Machine-learning estimates, not calculations

surrogate r²SCAN+rVV10 gives tetragonal BaAl2Te4(100) covered by tetragonal Ta3B2(110) (remark: this method failed a lab check: work of separation) a work of separation of 1.91 J/m². surrogate r²SCAN+rVV10 gives cubic Pd3Sn(111) covered by cubic Fe3O4(111) a work of separation of 1.95 J/m². surrogate r²SCAN+rVV10 predicts that cubic KMnF3(111) covered by rhombohedral InSe(0001) has a work of separation of 0.24 J/m². surrogate r²SCAN+rVV10 gives Fm-3m TaN(100) on P63/mmc Zr(0001) a work of separation of 3.8 J/m². surrogate r²SCAN+rVV10 gives tetragonal MgF2(110) covered by orthorhombic ScSi(010) (remark: this method failed a lab check: work of separation) a work of separation of 0.58 J/m². surrogate r²SCAN+rVV10 gives tetragonal Hf3Ge2(100) covered by C49 ZrSi2(001) a work of separation of 3.81 J/m². surrogate r²SCAN+rVV10 predicts that Pm-3m PrB6(111) on Fm-3m HoTe(100) has a work of separation of 1.15 J/m². surrogate r²SCAN+rVV10 predicts that Fd-3m LaRu2(111) on I4/mmm BaO2(001) (remark: this method failed a lab check: work of separation) has a work of separation of 3.34 J/m². surrogate r²SCAN+rVV10 gives C2/m Hf2Te(100) on P-3m1 Ba5Ta4O15(0001) (remark: this method failed a lab check: work of separation) a work of separation of 0.83 J/m². surrogate r²SCAN+rVV10 gives trigonal NiTe2(0001) covered by tetragonal InBi(001) a work of separation of 0.41 J/m². surrogate r²SCAN+rVV10 predicts that Cmcm VB(111) on Pm-3m YAg(100) has a work of separation of 3.22 J/m². surrogate r²SCAN+rVV10 gives Pm-3m NdHg(110) on R-3m CaCN2(11-20) (remark: this method failed a lab check: work of separation) a work of separation of 0.94 J/m². surrogate r²SCAN+rVV10 predicts that monoclinic Ga2O3(100) covered by orthorhombic ZrSi(010) (remark: this method failed a lab check: work of separation) has a work of separation of 0.47 J/m². surrogate r²SCAN+rVV10 gives tetragonal BaTiO3(100) covered by cubic TaIr3(100) (remark: this method failed a lab check: work of separation) a work of separation of 3.8 J/m². surrogate r²SCAN+rVV10 gives bcc Li(100) covered by orthorhombic Cr3C2(001) a work of separation of 2.06 J/m². surrogate r²SCAN+rVV10 gives Ga(010) on ZnO(10−10) (wurtzite structure) (remark: this method failed a lab check: a work of adhesion's change between two substrates) a work of separation of 1.52 J/m². surrogate r²SCAN+rVV10 predicts that cubic MnSe(100) covered by fcc Al(100) (remark: this method failed a lab check: work of separation) has a work of separation of 0.99 J/m². surrogate r²SCAN+rVV10 predicts that Im-3m W(111) on I4/mmm BaO2(001) (remark: this method failed a lab check: work of separation) has a work of separation of 4.4 J/m². surrogate r²SCAN+rVV10 predicts that P63/mmc ZrNi3(10-10) on Pmn21 WTe2(001) has a work of separation of 1.43 J/m². surrogate r²SCAN+rVV10 gives P63/mmc Ti(0001) on Pm-3n Mo3Ge(111) a work of separation of 4.99 J/m². surrogate r²SCAN+rVV10 predicts that tetragonal W5Si3(110) covered by hexagonal Nb3S4(10-10) has a work of separation of 2.02 J/m². surrogate r²SCAN+rVV10 predicts that monoclinic SrNb2O6(010) covered by rhombohedral CaCN2(01-12) has a work of separation of 0.8 J/m². surrogate r²SCAN+rVV10 predicts that tetragonal CaHCl(001) covered by hexagonal Zr5Si3(10-10) (remark: this method failed a lab check: work of separation) has a work of separation of 0.74 J/m². surrogate r²SCAN+rVV10 predicts that CuPd(110) on top of SrMoO3(110) (remark: this method has passed no lab check, and failed one on pairs that react) has a work of separation of 1.67 J/m².